Estimates for ideal, clean interfaces

Formula; Theory; Remark; Result
Ca(111)/VN(001); surrogate r2SCAN+rVV10; this method has passed no lab check, and failed one on pairs that react; reversible work per unit area to separate the interface into two free surfaces 1.56 J/m^2
Fm-3m NdSb(100) on Fm-3m NaCl(100); surrogate r2SCAN+rVV10; this method failed a lab check: work of separation; work per unit area to separate the interface into two free surfaces 0.21 J/m^2
α-Th(111)/orthorhombic InS(101); surrogate r2SCAN+rVV10; this method failed a lab check: work of separation; work per unit area to separate the interface into two free surfaces 2.15 J/m^2
fcc Pt(110)/orthorhombic LaRh(010); surrogate r2SCAN+rVV10; -; work per unit area to separate the interface into two free surfaces 4.13 J/m^2
Fm-3m Rh(100) on I4/mmm WSi2(101); surrogate r2SCAN+rVV10; -; work per unit area to separate the interface into two free surfaces 5.03 J/m^2
Ca(111)/Sn-terminated Zr2SnC(0001); surrogate r2SCAN+rVV10; this method has passed no lab check, and failed one on pairs that react; reversible work per unit area to separate the interface into two free surfaces 2.4 J/m^2
cubic TiIr3(110)/tetragonal ZrS(001); surrogate r2SCAN+rVV10; -; work per unit area to separate the interface into two free surfaces 2.57 J/m^2
La(111)/W-terminated W2B(001); surrogate r2SCAN+rVV10; this method has passed no lab check, and failed one on pairs that react; reversible work per unit area to separate the interface into two free surfaces 3.19 J/m^2
cubic Mo3Si(100)/hexagonal ZrB2(10-11); surrogate r2SCAN+rVV10; -; work per unit area to separate the interface into two free surfaces 3.7 J/m^2
tetragonal TaAs(101)/cubic Mo3Si(111); surrogate r2SCAN+rVV10; -; work per unit area to separate the interface into two free surfaces 3.86 J/m^2
orthorhombic ZrGe2(021)/rock-salt HgPo(110); surrogate r2SCAN+rVV10; -; work per unit area to separate the interface into two free surfaces 1.31 J/m^2
I4/mmm In(101) on I41/amd Sn(100); surrogate r2SCAN+rVV10; -; work per unit area to separate the interface into two free surfaces 1.04 J/m^2
tetragonal Ba2ZrO4(001)/orthorhombic CaCl2(010); surrogate r2SCAN+rVV10; -; work per unit area to separate the interface into two free surfaces 0.42 J/m^2
orthorhombic V2C(110)/cubic SrZrO3(110); surrogate r2SCAN+rVV10; this method failed a lab check: work of separation; work per unit area to separate the interface into two free surfaces 2.38 J/m^2
I4/mcm Mo2B(001) on Im-3m Ir3Ge7(100); surrogate r2SCAN+rVV10; -; work per unit area to separate the interface into two free surfaces 3.6 J/m^2
L12 Ni3Si(110)/trigonal SiO2(01-11); surrogate r2SCAN+rVV10; this method failed a lab check: work of separation; work per unit area to separate the interface into two free surfaces 2.19 J/m^2
TaN(10-11) (P-62m)/tetragonal FeNi(100); surrogate r2SCAN+rVV10; -; work per unit area to separate the interface into two free surfaces 3.34 J/m^2
hexagonal Ti2InN(10-10)/orthorhombic BaZnOS(110); surrogate r2SCAN+rVV10; this method failed a lab check: work of separation; work per unit area to separate the interface into two free surfaces 1.7 J/m^2
Pm-3m Cu3Au(110) on Pm-3m TiIr3(100); surrogate r2SCAN+rVV10; -; work per unit area to separate the interface into two free surfaces 4.35 J/m^2
tetragonal Hf5Te4(110)/monoclinic NbSb2(10-1); surrogate r2SCAN+rVV10; -; work per unit area to separate the interface into two free surfaces 0.98 J/m^2
Im-3m Ta(110) on Pm-3m TiIr3(110); surrogate r2SCAN+rVV10; -; work per unit area to separate the interface into two free surfaces 6.44 J/m^2
cubic SrTl(100)/rutile IrO2(101); surrogate r2SCAN+rVV10; -; work per unit area to separate the interface into two free surfaces 2.95 J/m^2
orthorhombic NbB(001)/orthorhombic Mg2SiO4(100); surrogate r2SCAN+rVV10; this method failed a lab check: work of separation; work per unit area to separate the interface into two free surfaces 1.55 J/m^2
CsCl-type TmTl(111)/TaN(11-20) (P-6m2); surrogate r2SCAN+rVV10; -; work per unit area to separate the interface into two free surfaces 3 J/m^2